Crystal; Method; Remark; Effective gate work function φm,eff [eV]
crystalline Tc3Pd/Al2O3 gate stack, interfacial oxygen 2 nm⁻²; ML-r2SCAN meta-GGA; "a learned potential made the glass; this method failed a lab check"; 4.8
crystalline Hf3Ta/Al2O3 gate stack, interfacial oxygen 2 nm⁻²; ML-r2SCAN meta-GGA; "a learned potential made the glass; this method failed a lab check"; 3.7
crystalline Re3W/HfSiO4 gate stack; ML-r2SCAN meta-GGA; "a learned potential made the glass; this method failed a lab check"; 4.6
OsMo/Al2O3 gate stack; ML-r2SCAN meta-GGA; "a learned potential made the glass; this method failed a lab check"; 4.2
Pt3Y on amorphous ZrO2; ML-r2SCAN meta-GGA; "a learned potential made the glass; this method failed a lab check"; 4.4
AlHf on amorphous Al2O3; ML-r2SCAN meta-GGA; "a learned potential made the glass; this method failed a lab check"; 3.7
crystalline Ir3Cu/Al2O3 gate stack; ML-r2SCAN meta-GGA; "a learned potential made the glass; this method failed a lab check"; 5.2
crystalline TaZrC2/HfSiO4 gate stack, interfacial oxygen 2 nm⁻²; ML-r2SCAN meta-GGA; "a learned potential made the glass; this method failed a lab check"; 5.4